Machine-learning estimates, not calculations

We ran ML-predicted r2SCAN+rVV10 on orthorhombic CaAg(111) grown on CsCl-type ErMg(100) and found that its work of separation W_sep is 1.64 J m-2.
When tetragonal Pt2Si(112) grown on cubic Ba2MgWO6(110) is calculated with ML-predicted r2SCAN+rVV10 (remark: this method failed a lab check: work of separation), the work of separation W_sep is 1.34 J m-2.
When Cmcm ZrSi2(001) on P-3m1 Ge2Sb2Te5(0001) is calculated with ML-predicted r2SCAN+rVV10 (remark: this method failed a lab check: work of separation), the work of separation W_sep is 0.7 J m-2.
When Pm-3m TmMg(100) on I4/mmm Sr4As2O(001) is calculated with ML-predicted r2SCAN+rVV10 (remark: this method failed a lab check: work of separation), the work of separation W_sep is 1.06 J m-2.
When monoclinic Ni3Sn4(100) grown on hexagonal Co(0001) is calculated with ML-predicted r2SCAN+rVV10, the work of separation W_sep is 2.98 J m-2.
When P-3m1 NiTe2(0001) on P63/mmc Sm(0001) is calculated with ML-predicted r2SCAN+rVV10, the work of separation W_sep is 2.15 J m-2.
When ζ-Fe2N-type W2C(010) grown on face-centered cubic Ni(111) is calculated with ML-predicted r2SCAN+rVV10, the work of separation W_sep is 4.63 J m-2.
When La(001) in contact with Sn-terminated 211 MAX-structured Ti2SnC(0001) is calculated with ML-predicted r2SCAN+rVV10 (remark: this method has passed no lab check, and failed one on pairs that react), the work of separation W_sep is 2.62 J m-2.
We ran ML-predicted r2SCAN+rVV10 on zircon GdVO4(100) grown on cubic Cs2PbCl6(111) and found that its work of separation W_sep is 0.54 J m-2.
We ran ML-predicted r2SCAN+rVV10 on cubic YbHg(110) grown on post-perovskite CaPtO3(110) (remark: this method failed a lab check: work of separation) and found that its work of separation W_sep is 4.08 J m-2.
We ran ML-predicted r2SCAN+rVV10 on La(111) on B-ended Mo2B(001) (CuAl2 structure) (remark: this method has passed no lab check, and failed one on pairs that react) and found that its work of separation W_sep is 3.07 J m-2.
We ran ML-predicted r2SCAN+rVV10 on cubic Co2MnSi(110) grown on orthorhombic Sr2Nb2O7(010) (remark: this method failed a lab check: work of separation) and found that its work of separation W_sep is 0.98 J m-2.